Estimates, from a fitted model

# ML-estimated fundamental band gap [eV]; ML-estimated formation energy [eV/atom]; ML-estimated polycrystalline shear modulus [GPa]; ML-estimated Young modulus [GPa]
HoInO3 | 3.72 -2.93 65 170
Cu2AsH12C4Br0.1Cl4.9 | 3.37 -0.30 5.3 14
Ce1.6La0.4Ga0.33SbS5 | 1.60 -1.68 27.4 70
Cs2ZnSi3PdS10 | 2.36 -1.01 12.1 32
CsZnP | 1.61 -0.54 23.6 59
Ag0.5K0.5Cl | 4.27 -1.44 9.1 24
SnI1.7Br0.3 | 2.49 -0.54 8.2 21
Cs2Te0.98Se0.02Br6 | 2.18 -1.19 7.0 18
Li3B0.98Cr0.02S3 | 3.50 -1.16 13.2 33
KGaGe2S6 | 3.21 -0.83 15.4 40
SnH5CN2Cl3 | 3.42 -0.49 6.0 15
BaYAgSe2S | 2.25 -1.80 29.0 73
KDyO2 | 5.75 -3.08 55 140
Sr8.007Sn1.6344Ge0.4086Bi7.949Se24 | 0.69 -1.06 20.2 51
Rb4Ag9(OS3)4 | 1.72 -0.56 10.7 28
NaNbS2O7 | 3.52 -1.94 20.9 51